Estimates, from a fitted model

Short answer: ML-estimated energy gap of LiSbSe2O7 is 4.0 electronvolts.
For the model, K2Pt(BrO3)6 gets an ML-estimated band gap E_g of 2.72 eV.
BaCsS3? ML-estimated band-gap energy is 2.69 eV.
Students should remember that Ge11H7 has an ML-estimated bandgap of 1.66 eV.